Learned estimates of DFT results for possibly hypothetical materials.

The (01-2) surface of C4H9N9O5 (P-1) (from the bulk band edges) was studied in ML-r2SCAN+rVV10, where its VBM depth below vacuum equals 6.59 eV.

Within ML-r2SCAN with HSE06 band edges, Dy on the Li site (DyLi) in K2LiAlH6 (potassium lithium aluminum hydride) (R-3m) (remark: further charges may be stable; 4f levels left out) is found to have a (+/0) defect level above the top of the valence band of 2.90 eV.

Within ML-r2SCAN+D3, amorphous Si22Se78 (remark: a learned potential made the glass) is found to have a ΔE_form of -0.23 eV per atom.

the junction between In0.8125Al0.1875Sb and In0.75Ga0.25Sb, strained to InAs (001) was studied in ML-HSE06 + spin-orbit coupling (remark: this method failed a lab check), where its CBO (In0.75Ga0.25Sb − In0.8125Al0.1875Sb) equals -0.24 eV.

Cs2Na3I5 (C2/m) was studied in ML-r2SCAN+rVV10, where its effective mass of electrons equals 0.33 m0.

Within ML-r2SCAN, amorphous Si–Te–Se (9 at.% Si, 68 at.% Te and 23 at.% Se) (remark: a learned potential made the glass) is found to have a low-frequency dielectric constant of 24.5.

Within ML-r2SCAN, the (101) surface of CuMg2GaTe4 (I-42m) is found to have an E_surf of 0.41 J/m2.

Within ML-r2SCAN, intermetallic HfZr7Ti7Co14 (Fm-3m) is found to have an estimated Eg of 0.00 eV.